Output of a DFT surrogate:

We ran ML-r2SCAN on tetragonal Sc2Ni2Rh4S (space group I4/mmm) and found that its lowest plasmon energy is 13.3 eV. When monoclinic CsMn2LaCl8 (space group P2/m) is calculated with ML-r2SCAN shifted to the HSE06 gap with spin–orbit coupling, the long-wavelength index of refraction is 1.71. We ran ML-r2SCAN+rVV10 shifted to the HSE06 gap on orthorhombic CaAgAuTe3 (space group Pnma) and found that its photon energy hν at the 1 per micron onset of direct absorption is 0.89 eV. We ran ML-r2SCAN+rVV10 on orthorhombic AgInZrTe3 (space group Cmcm) and found that its minimum plasma frequency is 0.40 eV.